Estimates for ideal, clean interfaces

When ZrH$_{2}$ (112) [I4/mmm] covered by Zr$_{5}$Al$_{3}$C (10$\bar{1}$1) [P6$_{3}$/mcm] is calculated with ML-r2SCAN+rVV10, the work of separation is 2.43 J/m².
We ran ML-r2SCAN+rVV10 on TaN (10$\bar{1}$0) [P$\bar{6}$m2] covered by CuAu$_{3}$ (100) [Pm$\bar{3}$m] and found that its work of separation is 1.91 J/m².
We ran ML-r2SCAN+rVV10 on LuIr$_{2}$ (100) [Fd$\bar{3}$m] covered by Hf$_{2}$Te (001) [C2/m] and found that its work of separation is 2.4 J/m².
When Cmcm Zr3AlN(021) on Pa-3 PdAs2(100) is calculated with ML-r2SCAN+rVV10, the work of separation is 3.29 J/m².
When Ag (111) [Fm$\bar{3}$m] covered by LaCu$_{2}$ (0001) [P6/mmm] is calculated with ML-r2SCAN+rVV10, the work of separation is 2.17 J/m².
When BiCuS$_{2}$ (100) [Pnma] covered by InSe (0001) [R3m] is calculated with ML-r2SCAN+rVV10, the work of separation is 0.3 J/m².
When Nb$_{3}$Sn (100) [Pm$\bar{3}$n] covered by Au (100) [Fm$\bar{3}$m] is calculated with ML-r2SCAN+rVV10, the work of separation is 3.46 J/m².
We ran ML-r2SCAN+rVV10 on SrZrO$_{3}$ (101) [Pnma] covered by BaWO$_{4}$ (001) [I4$_{1}$/a] and found that its work of separation is 1.34 J/m².
We ran ML-r2SCAN+rVV10 on CuI (11$\bar{2}$0) [P6$_{3}$mc] covered by NbN (100) [Fm$\bar{3}$m] (remark: this method failed a lab check: work of separation) and found that its work of separation is 0.84 J/m².
We ran ML-r2SCAN+rVV10 on Cu$_{3}$Al (100) [Pmmn] covered by LiZn (111) [Fd$\bar{3}$m] and found that its work of separation is 1.92 J/m².
When P-3m1 SiTe2(0001) on R-3c NaNO3(0001) is calculated with ML-r2SCAN+rVV10 (remark: this method failed a lab check: work of separation), the work of separation is 0.14 J/m².
We ran ML-r2SCAN+rVV10 on PtTe (0001) [R$\bar{3}$m] covered by Pd$_{3}$Sn (100) [Pm$\bar{3}$m] and found that its work of separation is 2.02 J/m².
We ran ML-r2SCAN+rVV10 on Fm-3m GeTe(100) on P63/mmc MoSe2(0001) and found that its work of separation is 0.35 J/m².
We ran ML-r2SCAN+rVV10 on SnTe (111) [Fm$\bar{3}$m] covered by SiC (110) [F$\bar{4}$3m] and found that its work of separation is 1.22 J/m².
When LaSb (100) [Fm$\bar{3}$m] covered by PdSb$_{2}$ (100) [Pa$\bar{3}$] is calculated with ML-r2SCAN+rVV10, the work of separation is 1.18 J/m².
When I4/mcm Ta2B(001) on Fd-3m LaPt2(110) is calculated with ML-r2SCAN+rVV10, the work of separation is 3.82 J/m².
When MgPd (100) [Pm$\bar{3}$m] covered by TiSi (210) [Pnma] is calculated with ML-r2SCAN+rVV10, the work of separation is 2.95 J/m².
When CdS (11$\bar{2}$0) [P6$_{3}$mc] covered by Na (110) [Im$\bar{3}$m] is calculated with ML-r2SCAN+rVV10 (remark: this method failed a lab check: work of separation), the work of separation is 0.85 J/m².
We ran ML-r2SCAN+rVV10 on AlPO$_{4}$ (0001) [P3$_{1}$21] covered by FeNi (101) [P4/mmm] (remark: this method failed a lab check: work of separation) and found that its work of separation is 1.7 J/m².
When MgAl$_{2}$Se$_{4}$ (0001) [R$\bar{3}$m] covered by HfSi (001) [Pnma] is calculated with ML-r2SCAN+rVV10 (remark: this method failed a lab check: work of separation), the work of separation is 0.65 J/m².
We ran ML-r2SCAN+rVV10 on Fm-3m Fe3Al(110) on P63/mmc AuSn(10-11) and found that its work of separation is 2.6 J/m².
When Pd (001) bonded to Ta-terminated TaB$_{2}$ (0001) (aluminium diboride structure) is calculated with ML-r2SCAN+rVV10 (remark: this method has passed no lab check, and failed one on pairs that react), the work of separation is 5.82 J/m².
When PtCoO$_{2}$ (0001) [R$\bar{3}$m] covered by WC (10$\bar{1}$1) [P$\bar{6}$m2] is calculated with ML-r2SCAN+rVV10, the work of separation is 6.49 J/m².
We ran ML-r2SCAN+rVV10 on Zn$_{2}$V$_{2}$O$_{7}$ (110) [C2/m] covered by V (100) [Im$\bar{3}$m] (remark: this method failed a lab check: work of separation) and found that its work of separation is 3 J/m².
When Cu$_{2}$ZnSnS$_{4}$ (001) [I$\bar{4}$] covered by SrPd$_{2}$ (100) [Fd$\bar{3}$m] is calculated with ML-r2SCAN+rVV10 (remark: this method failed a lab check: work of separation), the work of separation is 2.79 J/m².
When Na (100) [Im$\bar{3}$m] covered by BaPd (010) [Cmcm] is calculated with ML-r2SCAN+rVV10, the work of separation is 0.45 J/m².
We ran ML-r2SCAN+rVV10 on ZnSiO$_{3}$ (110) [C2/c] covered by ZrTe$_{2}$ (0001) [P$\bar{3}$m1] (remark: this method failed a lab check: work of separation) and found that its work of separation is 0.3 J/m².
When Ti$_{2}$O$_{3}$ (11$\bar{2}$0) [R$\bar{3}$c] covered by Ru (10$\bar{1}$1) [P6$_{3}$/mmc] is calculated with ML-r2SCAN+rVV10, the work of separation is 3.08 J/m².
We ran ML-r2SCAN+rVV10 on Cs$_{2}$S (100) [Pnma] covered by Ti (10$\bar{1}$1) [P6$_{3}$/mmc] (remark: this method failed a lab check: work of separation) and found that its work of separation is 0.84 J/m².
When I-42m V3S(110) on P-31c Ti6O(0001) is calculated with ML-r2SCAN+rVV10, the work of separation is 3.97 J/m².
When Pm-3m Ti3InN(111) on R-3m Ba3As2O8(0001) is calculated with ML-r2SCAN+rVV10 (remark: this method failed a lab check: work of separation), the work of separation is 1.04 J/m².
When InN (10$\bar{1}$0) [P6$_{3}$mc] covered by MoO$_{2}$ (101) [P4$_{2}$/mnm] is calculated with ML-r2SCAN+rVV10 (remark: this method failed a lab check: work of separation), the work of separation is 1.34 J/m².